Properties predicted by machine learning (not simulated directly).

Ga4Ge2SbS (space group P-6m2) was studied in ML-r²SCAN, where its plasma frequency equals 3.02 eV.